Read every value below as a machine-learned estimate of what the stated method would give, not as a calculation or measurement. Some random noise has been added.

For the segregation energy (energy change on moving the dopant from inside the semiconductor to its most stable interface site) for a single Ag interstitial at the interface of CoSi2 on SiGe(001) (remark: an idealized interface), the ML-estimated r2SCAN value is -1.9 eV.
Based on ML-estimated r2SCAN, the segregation energy per atom (most stable interface position minus a position inside the semiconductor) for Re (hcp) on Si(110) with interstitial Sc at the interface (remark: an idealized interface) is estimated at -2.38 eV.
Within ML-estimated r2SCAN, the segregation energy (minimum dopant energy over interface sites minus its energy within the semiconductor) for the Zr5Ge3/Ge(111) interface with Sb on a host lattice site (remark: an idealized interface) comes to -1.2 eV.
With ML-estimated r2SCAN, the interface segregation energy (lowest-energy interface site minus semiconductor bulk site) for one Au atom in an interstitial position in the interfacial region of ZrGe/Ge(111) (remark: an idealized interface) is -1.21 eV.
